Calculated results with some random noise added

| compound | case | theory | remark | binding energy (positive if they attract) (N_O(+3) + Ti_Hf(0) → N_O–Ti_Hf(+3)) [eV] |
|---|---|---|---|---|
| monoclinic HfO2 | one N atom in place of a host O atom adjacent to substitutional Ti on the Hf site | approximate HSE06 | the host may rearrange around N_O(+3) | 1.37 |